Estimated by a model fitted to DFT

formula, symmetry, system, method, migration barrier [eV]
SnO2, P42/mnm, "Y migration by the vacancy mechanism, rutile, on Sn's site, paired with a vacancy of Sn, charge -5", estimated DFT-HSE06, 2.8